Estimated by a model fitted to DFT

compound & method & work of separation W$_{sep}$ [J m⁻²] \\
\hline
cubic silver(100) grown on cubic trivanadium silicide (100) & estimated r2SCAN+rVV10 & 2.6 \\